amorphous 74.2ZnO-18.3SnO2-7.5In2O3 (mol%) | ML-r2SCAN+rVV10 (remark: a learned potential made the glass) | Young's modulus 104 GPa